Estimates, from a fitted model

ML-estimated thermal conductivity [W/(cm K)]:
Li<sub>2</sub>Se<sub>2</sub>P: 0.0172
Tl<sub>9</sub>Nb<sub>3</sub>TiSe<sub>14</sub>: 0.00304
BiSrLi: 0.0224
LiKH6Ge: 0.0196
Al2PdO5: 0.115
Ir<sub>0.67</sub>S<sub>1.92</sub>O<sub>0.08</sub>: 0.080
Na<sub>0.05</sub>K<sub>0.95</sub>F: 0.0406
VCuSeO: 0.0195
HgTa<sub>2</sub>Te<sub>6</sub>: 0.0132
Fe<sub>3</sub>LaCa<sub>4</sub>O<sub>10</sub>: 0.0360
As<sub>0.98</sub>GaBi<sub>0.02</sub> (F-43m): 0.201
HfRb<sub>2</sub>Cl<sub>6</sub>: 0.0088
YbLiTe<sub>2</sub>: 0.0129
CaSbNO<sub>2</sub>: 0.0318
CdSi<sub>0.8</sub>Sn<sub>0.2</sub>P<sub>2</sub>: 0.072
Ge(PbSe2)2: 0.00475